Surrogate-model predictions

With ML-HSE06, we obtain for O on Si's site next to Zr on C's site in 4H-SiC a fixed-charge binding energy for O_Si(-2) + Zr_C(0) → O_Si–Zr_C(-2) of 3.4 eV. With ML-estimated HSE06, we obtain for a nearest-neighbor pair of phosphorus in place of one oxygen atom and a barium atom occupying a hafnium site in monoclinic HfO2 (remark: shallow levels aren't counted) a ε(+3/+1) referenced to the valence band edge of 2.58 eV. With estimated r2SCAN, we obtain for Zn on the Al site paired with a Al vacancy in the -3 charge state in Al2O3 (R-3c) (corundum) a migration energy of 2.41 eV. Calculations on a complex of a single W atom replacing Zr and the In-on-Zr substitution at nearest-neighbour separation in monoclinic ZrO2 (P21/c) with ML-estimated HSE06 yield a binding energy (positive if they attract) (between neutral defects) of 3.26 eV. Calculations on substitutional zirconium on the silicon sublattice paired with a nickel atom at an interstitial site in c-Si with estimated HSE06 yield a pair binding energy at total charge 0 of 0.13 eV. Calculations on the C_i-Ga_i pair in wurtzite GaN with surrogate HSE06 yield a pair binding energy (C_i(-1) + Ga_i(+1) + e⁻ → C_i–Ga_i(-1)) of 2.55 eV. With ML-estimated r2SCAN, we obtain for N_O bound to a nearest-neighbour O vacancy in the -1 charge state in In2O3 (bixbyite) a migration barrier of 2.38 eV.